Estimated by a model fitted to DFT

Task: estimate the ML-predicted HSE result for a beryllium interstitial paired with an iron interstitial in 2H-tungsten disulfide in No. 194 (remark: shallow levels aren't counted).
Answer: (+/2+) level relative to the valence band maximum 0.63 eV

Task: estimate the ML-HSE result for antisite arsenic on the gallium sublattice paired with fluorine on the arsenic site in GaAs (gallium arsenide) (remark: shallow levels aren't counted).
Answer: (0/2+) level relative to the valence band maximum 0.54 eV

Task: estimate the ML-estimated HSE result for carbon on the oxygen site paired with a zirconium vacancy in monoclinic zirconia in No. 14 (remark: shallow levels aren't counted).
Answer: (0/2+) level relative to the valence band maximum 2.76 eV

Task: estimate the ML-HSE result for calcium on the zirconium site paired with a sodium interstitial in zircon-type ZrSiO4 (remark: shallow levels aren't counted).
Answer: (-/+) level relative to the valence band maximum 0.62 eV

Q: What does ML-HSE give for chlorine on the arsenic site paired with fluorine on the arsenic site in cubic boron arsenide in No. 216 (remark: shallow levels aren't counted)?
A: The (-/0) level relative to the valence band maximum is 1.54 eV.

Task: estimate the estimated HSE result for iron on the gallium site paired with rhenium on the gallium site in GaN (gallium nitride) (remark: shallow levels aren't counted).
Answer: (+/2+) level relative to the valence band maximum 1.34 eV

Q: What does surrogate HSE give for substitutional sulfur paired with a nitrogen interstitial in cubic diamond (carbon) (remark: shallow levels aren't counted)?
A: The (-/0) level relative to the valence band maximum is 4.62 eV.

Task: estimate the ML-predicted HSE result for fluorine on the oxygen site paired with iron on the tin site in cassiterite (tin dioxide) (remark: shallow levels aren't counted).
Answer: (+/2+) level relative to the valence band maximum 0.49 eV

Task: estimate the ML-HSE result for substitutional bismuth paired with a vanadium interstitial in Ge (germanium) (remark: shallow levels aren't counted).
Answer: (+/2+) level relative to the valence band maximum 0.35 eV

Task: estimate the ML-HSE result for zirconium on the hafnium site paired with a nickel interstitial in m-hafnium oxide (remark: shallow levels aren't counted).
Answer: (+/2+) level relative to the valence band maximum 2.24 eV

Task: estimate the ML-estimated HSE result for Ag on Si's site next to interstitial Li in diamond cubic Si in Fd-3m (remark: shallow levels aren't counted).
Answer: (0/+) level relative to the valence band maximum 0.36 eV

Q: What does ML-HSE give for carbon on the selenium site paired with nitrogen on the selenium site in ZnSe (zinc selenide) (remark: shallow levels aren't counted)?
A: The (3-/2-) level relative to the valence band maximum is 1.41 eV.

Q: What does ML-estimated HSE give for beryllium on the lanthanum site paired with magnesium on the lanthanum site in A-lanthanum oxide (remark: shallow levels aren't counted)?
A: The (+/2+) level relative to the valence band maximum is 0.89 eV.

Task: estimate the ML-HSE result for niobium on the gallium site paired with niobium on the zinc site in InGaZnO4 (IGZO) in No. 10 (an ordered alloy) (remark: shallow levels aren't counted).
Answer: (4+/5+) level relative to the valence band maximum 1.77 eV

Task: estimate the ML-estimated HSE result for manganese on the indium site paired with nitrogen on the phosphorus site in InP (indium phosphide) (remark: shallow levels aren't counted).
Answer: (0/+) level relative to the valence band maximum 0.14 eV

Task: estimate the ML-predicted HSE result for La on Hf's site next to Ta on Hf's site in HfSiO4 in I41/amd (remark: shallow levels aren't counted).
Answer: (0/+) level relative to the valence band maximum 0.27 eV

Task: estimate the ML-predicted HSE result for carbon on the aluminum site paired with strontium on the aluminum site in AlN (aluminum nitride) (remark: shallow levels aren't counted).
Answer: (2-/-) level relative to the valence band maximum 4.58 eV

Q: What does ML-HSE give for phosphorus on the magnesium site paired with titanium on the magnesium site in MgO (magnesium oxide) (remark: shallow levels aren't counted)?
A: The (4+/5+) level relative to the valence band maximum is 2.1 eV.

Task: estimate the surrogate HSE result for copper on the zinc site paired with a nickel interstitial in ZnO (zinc oxide) (remark: shallow levels aren't counted).
Answer: (+/2+) level relative to the valence band maximum 0.82 eV

Task: estimate the ML-HSE result for niobium on the molybdenum site paired with a sulfur vacancy in molybdenite (molybdenum disulfide) in No. 194 (remark: shallow levels aren't counted).
Answer: (2-/-) level relative to the valence band maximum 1.34 eV

Q: What does surrogate HSE give for cadmium on the gallium site paired with phosphorus on the gallium site in monoclinic gallium oxide (remark: shallow levels aren't counted)?
A: The (-/+) level relative to the valence band maximum is 4.07 eV.

Q: What does ML-HSE give for chlorine on the silicon site paired with tellurium on the silicon site in 4H-silicon carbide in No. 186 (remark: shallow levels aren't counted)?
A: The (2+/3+) level relative to the valence band maximum is 1.26 eV.

Q: What does estimated HSE give for cadmium on the aluminum site paired with tin on the aluminum site in sapphire (alumina) (remark: shallow levels aren't counted)?
A: The (+/2+) level relative to the valence band maximum is 0.12 eV.

Task: estimate the estimated HSE result for Al on Zn's site next to Si on Zn's site in ZnTe in F-43m (remark: shallow levels aren't counted).
Answer: (+/3+) level relative to the valence band maximum 0.9 eV